Properties predicted by machine learning for known or invented materials:

Calculations on Pb4HfSn2TeO13 (P2_1, #4) with ML-HSE06 yield a predicted electronic band gap of 2.8 eV.
With ML-HSE06, we obtain for N vacancy in Ca2O(CN2) (R-3m) (remark: further charges may be stable) a (0/1-) thermodynamic transition level above the valence band edge of 4.6 eV.
With ML-r2SCAN, we obtain for Zr41W40Al19 glass (at.%) (remark: a learned potential made the glass; the modulus is about 15% above a fully relaxed glass's) an elastic modulus (E) of 122 GPa.
With ML-r2SCAN, we obtain for Tc in Cu at 450 K a free energy of grain boundary segregation of -0.3 eV.
With ML-r2SCAN, we obtain for a neutral missing W atom in Nb6VW2 (C2/m, #12) (W-rich growth conditions) an E_form of 3.3 eV.
With ML-r²SCAN and HSE06, we obtain for AuV2O6 (C2/c, #15) an ε_inf of 5.1.
With ML-r²SCAN+rVV10, we obtain for PaSnBr6 (C2/m) a me* of 5 m0.
With ML-r2SCAN, we obtain for Fe2AgWO6 (P1, #1) a heat of formation of -1.6 eV atom⁻¹.
Calculations on a vanadium dopant on a Si site in ZnSi2PN5 (P2_1, #4) with ML-HSE06 (remark: further charges may be stable) yield a (0/1-) thermodynamic transition level above the valence band edge of 2.8 eV.
With ML-r²SCAN+U, we obtain for CsCuScF6 (P1, #1) a heat of formation of -3.2 eV atom⁻¹.
Calculations on AgSc4YTe8 (P-42m, #111) with ML-r²SCAN and r²SCAN+rVV10 yield an ε_inf of 10.
With ML-r²SCAN with HSE06 band edges, we obtain for YSn3 on AlN(0001) (remark: this method failed a lab check) an n-type SBH of 2.4 eV.
With ML-r2SCAN, we obtain for the (100) surface of La4In2Cr3HfTi2Se16 (C2) a DFT-r2SCAN adsorption energy of atomic hydrogen of 0.0 eV.
With ML-LDA, we obtain for Tm14NiSeS18 (P6_3/mmc, #194) a heat of formation of -2.1 eV atom⁻¹.
With ML-r2SCAN, we obtain for Ta4Ti4Co2As3Ru (R-3m, #166) a plasma frequency ωp of 2.3 eV.
With ML-HSE06 with spin–orbit coupling, we obtain for In0.0625Ga0.9375P0.5625Sb0.4375/Al0.0625Ga0.9375P0.875Sb0.125 (substrate: Ge(110)) (remark: this method failed a lab check) a conduction band discontinuity ΔEc (positive if higher in Al0.0625Ga0.9375P0.875Sb0.125) of 0.1 eV.
With ML-r²SCAN with HSE06 band edges, we obtain for W5Si3 on diamond(001) (remark: this method failed a lab check) an n-type SBH of 4.4 eV.
Calculations on the Zn_Sn + Sn_Zn antisite pair in Zn3Sn (Pm-3m, #221) (charge: 0) with ML-r2SCAN yield a close anti-site pair energy of 0.2 eV.
With ML-RPBE, we obtain for a (0 2 1) slab of HfCuZn2 (Cmcm, #63) a ΔE_OH* (RPBE) of -1.5 eV.
Calculations on amorphous Ge65Mg35 oxide with ML-r2SCAN (remark: a learned potential made the glass) yield an εs of 9.
With ML-r²SCAN+rVV10, we obtain for amorphous (BaO)0.45(SiO2)0.28(ZrO2)0.27 (remark: a learned potential made the glass) a mass density of 4.7 g/cm^3.
Calculations on β-Al0.5In0.5GaO3/β-Al1.5Ga0.5O3 on β-Al0.5Ga1.5O3(010) with an ML model of a dielectric-dependent hybrid with spin–orbit coupling (remark: this method failed a lab check) yield a valence band discontinuity ΔEv (positive if higher in β-Al0.5In0.5GaO3) of 0.4 eV.
Calculations on CsSc3F10 (Pmma, #51) with ML-r2SCAN (remark: without LO-TO splitting) yield a highest Γ-point phonon frequency of 608 cm⁻¹.
Calculations on Rb2PbHgI6 (P1, #1) with ML-HSE06 yield a predicted electronic band gap of 2.5 eV.